Formula & Space group & Theory & Effective hole mass along the crystallographic c axis [m0] \\
\hline
orthorhombic Gd$_3$BO$_3$P$_2$ & #21 & ML-r2SCAN meta-GGA & 0.5 \\
hexagonal KTlSI$_2$Cl$_4$ & #174 & ML-r2SCAN+rVV10 & 0.7 \\
Cs2KRb6Al3Cl18 & P21/c & ML-r2SCAN+rVV10 & 16 \\
tetragonal CuCoSnO$_4$ & #91 & ML-r2SCAN+U & 9 \\
orthorhombic Cs$_2$SSeBr$_4$ & #63 & ML-r2SCAN+rVV10 & 2.5 \\
orthorhombic RbNa$_2$As & #59 & ML-r2SCAN+rVV10 & 9 \\
monoclinic Sr$_3$ZnRu$_2$O$_9$ & #14 & ML-r2SCAN meta-GGA & 5 \\
trigonal Fr$_4$Cs$_3$Sb$_2$H$_7$ & #164 & ML-r2SCAN+rVV10 & 1.5 \\
monoclinic CsPN$_2$ & #15 & ML-r2SCAN meta-GGA & 0.8 \\
hexagonal LaF$_3$ & #176 & ML-r2SCAN meta-GGA & 4 \\
orthorhombic Ba$_2$Sc$_4$Mn$_2$S$_5$O$_5$ & #38 & ML-r2SCAN meta-GGA & 5 \\
orthorhombic K$_3$PO$_4$ & #31 & ML-r2SCAN meta-GGA & 10 \\
rhombohedral Cs$_2$KAl$_3$F$_{12}$ & #166 & ML-r2SCAN meta-GGA & 20 \\
triclinic CeHf$_7$Ti$_4$As$_2$N$_{14}$ & #2 & ML-r2SCAN meta-GGA & 1.5 \\
tetragonal CuGa$_2$O$_4$ & #141 & ML-r2SCAN meta-GGA & 6 \\
trigonal LaNdB$_2$O$_6$ & #159 & ML-r2SCAN meta-GGA & 2.5 \\
orthorhombic PuO$_2$Br & #63 & ML-r2SCAN+rVV10 & 2.2 \\
PbSb2Te4 & R-3m & ML-r2SCAN+rVV10 & 0.27 \\
orthorhombic Sr$_2$CuNb$_5$O$_{10}$ & #28 & ML-r2SCAN meta-GGA & 1.7 \\
monoclinic NaBiSeS & #7 & ML-r2SCAN+rVV10 & 0.9 \\
U2Nb2VAgH2O16 & P-4 & ML-r2SCAN meta-GGA & 11 \\
monoclinic Ta$_3$Ti$_3$Al$_2$GaO$_{18}$ & #8 & ML-r2SCAN meta-GGA & 6 \\
triclinic Sr$_3$SmZrRuO$_9$ & #2 & ML-r2SCAN meta-GGA & 5 \\
La2Tm2PbS7 & Pmm2 & ML-r2SCAN+rVV10 & 1.2 \\